{"formula": "InPd6Zn5", "sg": "Cmmm", "xc": "ML-r2SCAN", "interband ε_2 at 2 eV": 9}
{"formula": "ZrFe2C2", "sg": "I4/mmm", "xc": "ML-r2SCAN", "interband ε_2 at 2 eV": 20}
{"formula": "Ti8P3NTe4", "sg": "R-3m", "xc": "ML-r2SCAN+rVV10", "interband ε_2 at 2 eV": 15}
{"formula": "Mn4Te6As3Ir2", "sg": "P63/mmc", "xc": "ML-r2SCAN+rVV10", "interband ε_2 at 2 eV": 18}
{"formula": "PdRh2Ga8", "sg": "C2/m", "xc": "ML-r2SCAN", "interband ε_2 at 2 eV": 20}
{"formula": "LaPt2B2", "sg": "C2/c", "xc": "ML-r2SCAN", "interband ε_2 at 2 eV": 14}
{"formula": "La3Cu2Al9", "sg": "Immm", "xc": "ML-r2SCAN", "interband ε_2 at 2 eV": 28}
{"formula": "InNb2O6", "sg": "C2/m", "xc": "ML-r2SCAN", "interband ε_2 at 2 eV": 0.9}
{"formula": "Ta6NiAu", "sg": "Pm-3", "xc": "ML-r2SCAN", "interband ε_2 at 2 eV": 34}
{"formula": "La2Pt3Ge4Si", "sg": "P-4m2", "xc": "ML-r2SCAN", "interband ε_2 at 2 eV": 19}
{"formula": "Ag2VSe4", "sg": "P-42m", "xc": "ML-r2SCAN+rVV10", "interband ε_2 at 2 eV": 3.6}
{"formula": "Ag2Se", "sg": "P4/nmm", "xc": "ML-r2SCAN+rVV10", "interband ε_2 at 2 eV": 7}
{"formula": "EuPd4Bi", "sg": "F-43m", "xc": "ML-r2SCAN", "interband ε_2 at 2 eV": 22}
{"formula": "NbPdIn", "sg": "Cmcm", "xc": "ML-r2SCAN", "interband ε_2 at 2 eV": 21}
{"formula": "LaIr2Cu2", "sg": "P4/nmm", "xc": "ML-r2SCAN", "interband ε_2 at 2 eV": 28}
{"formula": "LaCu4Zn8", "sg": "I4/mmm", "xc": "ML-r2SCAN", "interband ε_2 at 2 eV": 18}
{"formula": "Ca3As4Zn2", "sg": "C2/m", "xc": "ML-r2SCAN", "interband ε_2 at 2 eV": 3.3}
{"formula": "Mg4InN2S", "sg": "P-6m2", "xc": "ML-r2SCAN", "interband ε_2 at 2 eV": 4.9}
{"formula": "CsCePtS3", "sg": "P21/m", "xc": "ML-r2SCAN+rVV10", "interband ε_2 at 2 eV": 3.2}
{"formula": "YIr4Sn6", "sg": "I-42m", "xc": "ML-r2SCAN", "interband ε_2 at 2 eV": 12}
{"formula": "La4NiSn3", "sg": "Pmm2", "xc": "ML-r2SCAN", "interband ε_2 at 2 eV": 16}
{"formula": "La5ZnSe4", "sg": "I4/mmm", "xc": "ML-r2SCAN+rVV10", "interband ε_2 at 2 eV": 5.3}
{"formula": "YMn7FeCo16Al7", "sg": "F-43m", "xc": "ML-r2SCAN", "interband ε_2 at 2 eV": 20}
{"formula": "Pt5TlSi", "sg": "P4/mmm", "xc": "ML-r2SCAN", "interband ε_2 at 2 eV": 29}
{"formula": "LaTi3P2Pt13", "sg": "P4/mmm", "xc": "ML-r2SCAN", "interband ε_2 at 2 eV": 32}
{"formula": "N3Al11", "sg": "I41/amd", "xc": "ML-r2SCAN", "interband ε_2 at 2 eV": 27}
{"formula": "Zr3TaAs2", "sg": "Cmmm", "xc": "ML-r2SCAN", "interband ε_2 at 2 eV": 22}
{"formula": "MgAl6In2", "sg": "P42/mnm", "xc": "ML-r2SCAN", "interband ε_2 at 2 eV": 22}
{"formula": "VCu2Zn", "sg": "Pmmm", "xc": "ML-r2SCAN", "interband ε_2 at 2 eV": 22}
{"formula": "TbPtB", "sg": "P-6m2", "xc": "ML-r2SCAN", "interband ε_2 at 2 eV": 11}
{"formula": "Co3PtN", "sg": "Pm-3m", "xc": "ML-r2SCAN", "interband ε_2 at 2 eV": 24}
{"formula": "Mg14Ag13", "sg": "Pm-3m", "xc": "ML-r2SCAN", "interband ε_2 at 2 eV": 18}